compound	space group	theory	least unscreened plasma energy over polarisations [eV]
tetragonal IrCoBa2Si2	P-4m2	ML-r2SCAN+rVV10	2.11
hexagonal Ce3GeSb5	P63/mcm	ML-r2SCAN+rVV10	1.73
orthorhombic Al5Mg7Ba	Imm2	ML-DFT-r2SCAN	4.08
monoclinic Sn2Zn3Ba	C2/m	ML-DFT-r2SCAN	2.02
tetragonal OIrGe	P4/nmm	ML-DFT-r2SCAN	1.54
Ba2RhAuAs2	P-6m2	ML-r2SCAN+rVV10	0.50
trigonal Y6TeSe4S	P-3m1	ML-DFT-r2SCAN	2.19
orthorhombic In3Pt2Sc2Ag	Amm2	ML-DFT-r2SCAN	3.55
orthorhombic Ru3V14Mn22Hf11	Pmc21	ML-DFT-r2SCAN	1.26
rhombohedral Al15In2Ba2	R-3m	ML-DFT-r2SCAN	4.63
monoclinic PtHf4Si5	Cm	ML-DFT-r2SCAN	2.41
rhombohedral GaCuPtLa	R3m	ML-DFT-r2SCAN	3.16